Approximate values from a learned model for materials that may not exist.

tetragonal V2Pd in No. 139 by ML-PBEsol → electron-phonon resistivity at 300 K 28 μΩ-cm
orthorhombic Zr3IrC4 in No. 71, neutral carbon vacancy (V_C), C-rich conditions by ML-r²SCAN → energy of formation 0.4 eV
amorphous Te-In (26 at.% In, balance Te) by ML-r2SCAN+rVV10 (remark: a learned potential made the glass) → formation energy E_f -0.2 eV atom⁻¹
orthorhombic La2RhIrIn4 in No. 38 by ML-r²SCAN → ħω_p 3.5 eV
InSe (0001) [R3m] on top of SrS (100) [Fm-3m] by ML-r2SCAN+rVV10 (remark: this method failed a lab check) → ideal work of separation (W_sep) 0.3 J m⁻²
orthorhombic BaCaAg3 in No. 63 by ML-r2SCAN+rVV10 → heat of formation -0.3 eV atom⁻¹
amorphous Ti69Y31 oxynitride with 14% N by ML-r²SCAN (remark: a learned potential made the glass) → predicted bandgap energy with band tails included 2.6 eV
monoclinic Ba2SiS8O28 in No. 14 by ML-r²SCAN → heat of formation -1.7 eV atom⁻¹